Surrogate-model predictions for possibly hypothetical materials:

crystal & space group & case & method & remark & result \\
\hline
CuSr$_2$Ge$_6$ & Amm2, no. 38 & - & ML-r²SCAN & - & shear modulus of elasticity 38 GPa \\
melt-quenched amorphous Bi-Se-Si (39 at.% Se and 18 at.% Si, balance Bi) & - & - & ML-r2SCAN+rVV10 & a learned potential made the glass & ΔE$_{form}$ -0.2 eV/atom \\
hexagonal WS$_2$(0001) on a monoclinic TaON(100) substrate & - & - & ML-r2SCAN+rVV10 & this method failed a lab check & work of separation per unit area 0.3 J/m2 \\
AgAu$_3$ & Pmmm, no. 47 & (010) surface plane & ML-r²SCAN & - & work function 4.9 eV \\
junction between InAs and In$_{0.875}$Al$_{0.125}$As$_{0.125}$P$_{0.875}$ grown on In$_{0.4375}$Ga$_{0.5625}$Sb(001) & - & - & ML-HSE06+SOC & this method failed a lab check & E$_v$(InAs) - E$_v$(In$_{0.875}$Al$_{0.125}$As$_{0.125}$P$_{0.875}$) 0.2 eV \\
Cs2TlPaS4 & P2/m & (010) surface & ML-r2SCAN+rVV10 & - & ionization energy 4.0 eV \\
HfGe$_2$O$_6$ & Pbcn, no. 60 & - & ML-r²SCAN & - & effective mass of electrons 0.4 m₀ \\
NbMn$_2$GdN$_4$ & Pmn2$_1$, no. 31 & lithium incorporated on the manganese sublattice & ML-HSE06 & further charges may be stable & acceptor ionization energy (−1/0) 0.2 eV \\
LaGa$_2$ deposited on GaN(000$\bar{1}$) & - & - & ML-r2SCAN with HSE06 band edges & this method failed a lab check & n-SBH 1.0 eV \\
melt-quenched amorphous Hf$_{22.5}$La$_{9.2}$B$_{8.4}$O$_{36.5}$N$_{23.3}$ & - & - & ML-r²SCAN & a learned potential made the glass & dielectric constant κ (static) 21 \\
V12MoGe3 & Pmmm & (011) surface & ML-r2SCAN+rVV10 & - & work function 4.2 eV \\
TiScLa$_2$S$_6$ & P2$_1$/c, no. 14 & (100) surface plane, from the bulk band edges & ML-HSE06 & - & ionization energy 5.2 eV \\
NbFeMn$_2$O$_6$ & P1, no. 1 & - & ML-r2SCAN+U & - & hole effective mass 6 m₀ \\
In$_2$Ag$_2$Se$_3$S & C2, no. 5 & missing sulfur atom & ML-r2SCAN with HSE06 band edges & further charges may be stable & acceptor ionization energy (−1/0) 1.2 eV \\
Sr$_3$GeO$_3$ & R$\bar{3}$, no. 148 & (0001) surface plane, from the bulk band edges & ML-r²SCAN & - & ionization energy 2.8 eV \\
Ru$_2$P deposited on Si(001), with segregated Se & - & - & ML-r2SCAN with HSE06 band edges & this method failed a lab check & n-SBH 0.4 eV \\
Sr$_6$Se$_5$S & C2/m, no. 12 & (10$\bar{1}$) surface plane, from the bulk band edges & ML-HSE06 & - & ionization energy 5.1 eV \\
Ba$_2$Ge$_3$O$_8$ & P4$_3$32, no. 212 & (110) surface plane & ML-r²SCAN & - & ionization energy 5.2 eV \\
SnGa$_4$O$_7$ & Pmn2$_1$, no. 31 & antimony incorporated on the tin sublattice, in the growth that favours it most & ML-r2SCAN with HSE06 band edges & further charges may be stable & ΔH$_f$ (E$_F$ = E$_{VBM}$ + E$_g$/2) 0.8 eV \\
Th3In2C & P4132 & - & ML-r²SCAN & - & predicted energy gap 0.0 eV \\
BiCdSr$_4$Br$_7$O$_3$ & Pbca, no. 61 & - & ML-HSE06 & - & predicted energy gap 4.4 eV \\
C$_{11}$H$_{11}$CuNO$_7$ & P$\bar{1}$, no. 2 & - & ML-r2SCAN+rVV10 & - & predicted energy gap 1.7 eV \\
Ni$_4$In$_3$ZnSc$_3$Zr & P6$_3$mc, no. 186 & - & ML-r²SCAN & - & shear modulus of elasticity 50 GPa \\
K$_2$CeN$_6$O$_{18}$ & P2$_1$/c, no. 14 & - & ML-HSE06 & - & predicted energy gap 3.1 eV \\